| Crystal | Space group | Functional | ρ_0λ product [×10⁻¹⁶ Ω m²] |
|---|---|---|---|
| Mn4TaGa3 | Pmmm | ML-r2SCAN | 17.6 |
| Sr₈MnAg₂ | C2/m | ML-r2SCAN+rVV10 | 44.6 |